Surrogate-model predictions for materials that may not exist (not simulated directly)

Calculations on 4H-SiC(000-1) with a Nb6C5 overlayer with ML-r2SCAN meta-GGA yield an interface energy E_int of 1.49 J/m².

With ML-r2SCAN meta-GGA, we obtain for intermetallic Mg2ZrRh4Ga (P4/mmm) a ΔEf of -0.82 eV/atom.